# Values estimated by a neural network for known or invented materials

Ca10(AsO4)6S (space group P-3) by ML-r2SCAN meta-GGA => Debye temperature 454 K
TiFe5Ga4 (space group P4/mmm) by ML-r2SCAN meta-GGA => Debye temperature 411 K
Lu6Cu3Hg3Ru2 (space group C2/m) by ML-r2SCAN meta-GGA => Debye temperature 218 K
ZnMg3La4O10 (space group P2/c) by ML-r2SCAN+U => Debye temperature 508 K
Sr4Be2W6O15 (space group Pbam) by ML-r2SCAN+U => Debye temperature 434 K
Y3TiCu6P4Ir2 (space group Cm) by ML-r2SCAN meta-GGA => Debye temperature 379 K
Ti6NiSb6 (space group P-62m) by ML-r2SCAN meta-GGA => Debye temperature 348 K
Zr11WO24 (space group Pmm2) by ML-r2SCAN+U => Debye temperature 474 K
GdRu2Si2 (space group I4/mmm) by ML-r2SCAN meta-GGA => Debye temperature 418 K
Cu4MnFe3O12 (space group Im-3m) by ML-r2SCAN+U => Debye temperature 592 K
Tl3MgF6 (space group R-3m) by ML-r2SCAN+U => Debye temperature 192 K
Nb5Cr3 (space group P4/mmm) by ML-r2SCAN meta-GGA => Debye temperature 323 K